# Approximate values from a learned model for real and hypothetical materials

Calculations on strontium scandium gallium sulfide (Sr2ScGaS5) (space group Cmc21) with ML-r2SCAN yield a distance to the next conduction band of 0.15 eV.
Calculations on KNdS2 (space group R-3m) with ML-r²SCAN+rVV10 yield a distance to the next conduction band of 2.49 eV.